Estimated by a model fitted to DFT

Compound; Method; Remark; Ideal work of separation [J/m²]
hexagonal ruthenium(10-10)/cubic silver bromide (100); ML-estimated r²SCAN+rVV10; this method failed a lab check: work of separation; 1.8
Pm-3m TlCl(100) on P-3m1 Ag2BaS2(0001); ML-estimated r²SCAN+rVV10; -; 0.5
CaCu5-type ThIr5(11-21)/hexagonal gallium nitride (10-10); ML-estimated r²SCAN+rVV10; this method failed a lab check: work of separation; 2.9
rhombohedral bismuth(0001)/trigonal palladium thiophosphate (0001); ML-estimated r²SCAN+rVV10; this method failed a lab check: work of separation; 0.2
cubic YZn(111)/cubic Co2MnSi(111); ML-estimated r²SCAN+rVV10; -; 3.7
tetragonal Ba2Nb5O9(001)/cubic carbon(100); ML-estimated r²SCAN+rVV10; this method failed a lab check: work of separation; 3.2
rhombohedral LiPb(10-11)/cubic niobium carbide (100); ML-estimated r²SCAN+rVV10; -; 1.3
ruthenium aluminide (110) coating on tantalum pentoxide (111); ML-estimated r²SCAN+rVV10; this method failed a lab check: a work of adhesion's change between two substrates; 1.4
fcc copper(111)/orthorhombic distrontium germanide (100); ML-estimated r²SCAN+rVV10; this method failed a lab check: work of separation; 1.3
fcc silver(110)/cubic praseodymium hexaboride (111); ML-estimated r²SCAN+rVV10; -; 1.4
strontium(001) coating on Mg-ended magnesium diboride (0001); ML-estimated r²SCAN+rVV10; this method has passed no lab check, and failed one on pairs that react; 1
tetragonal tantalum dioxide (110)/orthorhombic palladium monosilicide (011); ML-estimated r²SCAN+rVV10; -; 1.7
Fm-3m CaS(100) on Pca21 ZrO2(100); ML-estimated r²SCAN+rVV10; -; 0.6
hafnium(0001) coating on dititanium nitride (111); ML-estimated r²SCAN+rVV10; this method has passed no lab check, and failed one on pairs that react; 3.6
hexagonal Pt2B(10-10)/orthorhombic lanthanum yttrium oxide (110); ML-estimated r²SCAN+rVV10; this method failed a lab check: work of separation; 1.6
Pm-3m NdCd(111) on Fm-3m ScB12(111); ML-estimated r²SCAN+rVV10; -; 4.1